# ML estimates for known or invented materials (not simulated directly)

[ML-r2SCAN] largely disordered CaCr on ZrO2, with 7 interfacial O atoms per nm² (remark: a learned potential made the glass; this method failed a lab check): Φ_m,eff = 3.5 eV
[ML-r2SCAN] TaNi on Al2O3 (remark: a learned potential made the glass; this method failed a lab check): Φ_m,eff = 4.0 eV